Estimated by a model fitted to DFT

With estimated r2SCAN+rVV10, we obtain for Pm-3m TaIr3(111) on Pnma SnSe(100) (remark: this method failed a lab check: work of separation) a work of separation of 1.77 J/m².

With estimated r2SCAN+rVV10, we obtain for I4/mcm Mo5Si3(101) on F-43m ScNiSb(110) (remark: this method failed a lab check: work of separation) a work of separation of 2.64 J/m².

Calculations on a cubic Fe(110)/cubic Rh(100) stack with estimated r2SCAN+rVV10 yield a work of separation of 5.21 J/m².

Calculations on a cubic Ti3AlN(110)/cubic GeTe(100) stack with estimated r2SCAN+rVV10 (remark: this method failed a lab check: work of separation) yield a work of separation of 3.66 J/m².

Calculations on Im-3m K(100) on Fm-3m TbAs(100) with estimated r2SCAN+rVV10 yield a work of separation of 0.68 J/m².

Calculations on a hexagonal NiSb(10-11)/orthorhombic ScGe2(021) stack with estimated r2SCAN+rVV10 yield a work of separation of 2.24 J/m².

Calculations on an orthorhombic AlGaN2(100) [wurtzite (11-20)]/rhombohedral IrF3(01-12) stack with estimated r2SCAN+rVV10 yield a work of separation of 2.58 J/m².

Calculations on an orthorhombic FeAl3Si2(001)/hexagonal Be(0001) stack with estimated r2SCAN+rVV10 yield a work of separation of 2.19 J/m².

With estimated r2SCAN+rVV10, we obtain for a tetragonal BaMoO4(112)/tetragonal Cu2HgGeS4(001) stack a work of separation of 0.48 J/m².

With estimated r2SCAN+rVV10, we obtain for Zn(0001) on Sn-ended CaSnO3(010) (orthorhombic perovskite structure) (remark: this method failed a lab check: a work of adhesion's change between two substrates) a work of separation of 1.12 J/m².

Calculations on Au(001) on WB(110) (α-MoB structure) with estimated r2SCAN+rVV10 (remark: this method has passed no lab check, and failed one on pairs that react) yield a work of separation of 2.55 J/m².

With estimated r2SCAN+rVV10, we obtain for a trigonal Ni2In3(01-11)/cubic BN(110) stack (remark: this method failed a lab check: work of separation) a work of separation of 0.72 J/m².

With estimated r2SCAN+rVV10, we obtain for a tetragonal Ta2Se(001)/trigonal MgBr2(0001) stack (remark: this method failed a lab check: work of separation) a work of separation of 0.28 J/m².

Calculations on K(110) on Nb2O5(110) (B-type pentoxide structure) with estimated r2SCAN+rVV10 (remark: this method failed a lab check: a work of adhesion's change between two substrates) yield a work of separation of 1.35 J/m².

With estimated r2SCAN+rVV10, we obtain for a tetragonal VNi3(112)/tetragonal InBi(102) stack a work of separation of 2.32 J/m².

Calculations on a cubic MgO(100)/SnSe(111) (Cmcm) stack with estimated r2SCAN+rVV10 yield a work of separation of 0.42 J/m².

With estimated r2SCAN+rVV10, we obtain for a hexagonal Ho(10-10)/orthorhombic IrGe(011) stack a work of separation of 4.1 J/m².

Calculations on a cubic PtAl(110)/tetragonal Sr2Nb5O9(001) stack with estimated r2SCAN+rVV10 yield a work of separation of 2.04 J/m².

Calculations on Pm-3m YMg(100) on Pm-3m ErMg(110) with estimated r2SCAN+rVV10 yield a work of separation of 1.99 J/m².

With estimated r2SCAN+rVV10, we obtain for a hexagonal Mo2GaC(0001)/orthorhombic ZrSi(111) stack a work of separation of 4.42 J/m².

With estimated r2SCAN+rVV10, we obtain for Pm-3n Cr3Si(100) on P42/mnm RuO2(110) a work of separation of 4.28 J/m².

Calculations on a hexagonal V2AlC(0001)/orthorhombic WTe2(001) stack with estimated r2SCAN+rVV10 yield a work of separation of 1.86 J/m².

Calculations on R-3m RbHoSe2(10-14) on Pm-3m RbCaF3(110) with estimated r2SCAN+rVV10 yield a work of separation of 0.63 J/m².

Calculations on Cd(0001) on a RuB2(110) substrate with estimated r2SCAN+rVV10 (remark: this method has passed no lab check, and failed one on pairs that react) yield a work of separation of 1.89 J/m².

Calculations on an orthorhombic LaRh(010)/orthorhombic Cu2CdSiS4(010) stack with estimated r2SCAN+rVV10 (remark: this method failed a lab check: work of separation) yield a work of separation of 1.32 J/m².

Calculations on Mg(0001) on CaWO4(001) (scheelite structure) with estimated r2SCAN+rVV10 (remark: this method failed a lab check: a work of adhesion's change between two substrates) yield a work of separation of 0.52 J/m².

With estimated r2SCAN+rVV10, we obtain for a cubic Ta(111)/cubic Al(100) stack a work of separation of 4.14 J/m².

With estimated r2SCAN+rVV10, we obtain for a hexagonal CdBr2(0001) [4H polytype]/cubic RbI(100) stack a work of separation of 0.16 J/m².

With estimated r2SCAN+rVV10, we obtain for a tetragonal TaP(001)/hexagonal ZnO(11-20) stack (remark: this method failed a lab check: work of separation) a work of separation of 3 J/m².

Calculations on P21212 Pd7Se4(100) on I41/amd Mg2NF(101) with estimated r2SCAN+rVV10 (remark: this method failed a lab check: work of separation) yield a work of separation of 1.26 J/m².

With estimated r2SCAN+rVV10, we obtain for a cubic YZn(100)/hexagonal NbGe2(0001) stack a work of separation of 2.98 J/m².

Calculations on Pm-3m ScRh3(100) on P6/mmm AlB2(10-12) with estimated r2SCAN+rVV10 yield a work of separation of 5.08 J/m².